Surrogate-model predictions

Calculations on La at a site normally held by Ti paired with substitutional Cl on the O site at nearest-neighbour distance in anatase TiO2 with ML-estimated HSE06 yield a neutral complex dissociation energy of 2.79 eV.
With ML-predicted r2SCAN, we obtain for vacancy-mediated tantalum diffusion in Ga2O3 [C2/m] (β-phase, on Ga's site, paired with a vacancy of Ga, charge -1) a kinetic barrier to long-range diffusion of 2.74 eV.